Estimates from a network trained on simulations (not simulated directly):

At the ML-r2SCAN with HSE06's shift level, Ge–Si–Te–Se glass (6 at.% Ge, 7 at.% Si, 64 at.% Te and 23 at.% Se) (remark: a learned potential made the glass; this method failed a lab check) shows an estimated Tauc gap of 0.7 eV.

At the ML-r2SCAN with HSE06's shift level, SiKAlBiOx glass (Si:K:Al:Bi = 32:32:19:17) (remark: a learned potential made the glass; this method failed a lab check) shows an estimated Tauc gap of 4.3 eV.

At the ML-r2SCAN with HSE06's shift level, Ca–Ga–As–Se glass (12 at.% Ca, 7 at.% Ga, 39 at.% As and 42 at.% Se) (remark: a learned potential made the glass; this method failed a lab check) shows an estimated Tauc gap of 1.5 eV.

At the ML-r2SCAN with HSE06's shift level, Si-Nb-Y-B-O-N glass (cation ratio Si:Nb:Y:B = 39:33:24:4, N/(N+O) = 0.2) (remark: a learned potential made the glass; this method failed a lab check) shows an estimated Tauc gap of 3.8 eV.

At the ML-r2SCAN with HSE06's shift level, amorphous La47Mo34Zr19 oxide (remark: a learned potential made the glass; this method failed a lab check) shows an estimated Tauc gap of 4.2 eV.

At the ML-r2SCAN with HSE06's shift level, Zr–Sb–Te–Se glass (38 at.% Zr, 4 at.% Sb, 16 at.% Te and 42 at.% Se) (remark: a learned potential made the glass; this method failed a lab check) shows an estimated Tauc gap of 1.7 eV.

According to ML-r2SCAN with HSE06's shift, amorphous S2Ge69Se29 (remark: a learned potential made the glass; this method failed a lab check) has an estimated Tauc gap of 0.5 eV.

According to ML-r2SCAN with HSE06's shift, lanthanum hafnium zirconium oxide glass (Hf/(La+Hf+Zr) = 0.17, Zr/(La+Hf+Zr) = 0.07) (remark: a learned potential made the glass; this method failed a lab check) has an estimated Tauc gap of 5.1 eV.

According to ML-r2SCAN with HSE06's shift, amorphous Sb23S64Te13 (remark: a learned potential made the glass; this method failed a lab check) has an estimated Tauc gap of 1.3 eV.

According to ML-r2SCAN with HSE06's shift, Si-Ba-O-N glass (cation ratio Si:Ba = 72:28, N/(N+O) = 0.32) (remark: a learned potential made the glass; this method failed a lab check) has an estimated Tauc gap of 4.9 eV.

At the ML-r2SCAN with HSE06's shift level, amorphous Zr47Al38Si15 oxynitride with 13% N (remark: a learned potential made the glass; this method failed a lab check) shows an estimated Tauc gap of 4.3 eV.

At the ML-r2SCAN with HSE06's shift level, Ga-B-Hf-O-N glass (cation ratio Ga:B:Hf = 47:39:14, N/(N+O) = 0.27) (remark: a learned potential made the glass; this method failed a lab check) shows an estimated Tauc gap of 4.2 eV.

At the ML-r2SCAN with HSE06's shift level, AlHfSiOx glass (Al:Hf:Si = 64:21:15) (remark: a learned potential made the glass; this method failed a lab check) shows an estimated Tauc gap of 6.0 eV.

According to ML-r2SCAN with HSE06's shift, Sb–Te–Se glass (55 at.% Sb, 34 at.% Te and 11 at.% Se) (remark: a learned potential made the glass; this method failed a lab check) has an estimated Tauc gap of 0.5 eV.

At the ML-r2SCAN with HSE06's shift level, amorphous In37As13Sb3Nb47 (remark: a learned potential made the glass; this method failed a lab check) shows an estimated Tauc gap of 2.0 eV.

According to ML-r2SCAN with HSE06's shift, amorphous N84Mg12Sr4 oxide (remark: a learned potential made the glass; this method failed a lab check) has an estimated Tauc gap of 4.6 eV.

At the ML-r2SCAN with HSE06's shift level, LaNbBiOx glass (La:Nb:Bi = 66:27:7) (remark: a learned potential made the glass; this method failed a lab check) shows an estimated Tauc gap of 4.3 eV.

According to ML-r2SCAN with HSE06's shift, amorphous Ge57Al43 oxide (remark: a learned potential made the glass; this method failed a lab check) has an estimated Tauc gap of 4.5 eV.

According to ML-r2SCAN with HSE06's shift, amorphous Ti70Y19Bi7Nb4 oxide (remark: a learned potential made the glass; this method failed a lab check) has an estimated Tauc gap of 4.0 eV.

According to ML-r2SCAN with HSE06's shift, amorphous Ti74Ba21In5 oxide (remark: a learned potential made the glass; this method failed a lab check) has an estimated Tauc gap of 4.2 eV.

According to ML-r2SCAN with HSE06's shift, W-Al-La-Hf-O-N glass (cation ratio W:Al:La:Hf = 47:34:17:2, N/(N+O) = 0.36) (remark: a learned potential made the glass; this method failed a lab check) has an estimated Tauc gap of 3.5 eV.

According to ML-r2SCAN with HSE06's shift, Ge–Si–Sb–Te glass (4 at.% Ge, 41 at.% Si, 9 at.% Sb and 46 at.% Te) (remark: a learned potential made the glass; this method failed a lab check) has an estimated Tauc gap of 0.9 eV.

At the ML-r2SCAN with HSE06's shift level, amorphous Zr80Mg13La7 oxide (remark: a learned potential made the glass; this method failed a lab check) shows an estimated Tauc gap of 5.2 eV.

At the ML-r2SCAN with HSE06's shift level, tantalum aluminum oxide glass (Al/(Ta+Al) = 0.07) (remark: a learned potential made the glass; this method failed a lab check) shows an estimated Tauc gap of 4.7 eV.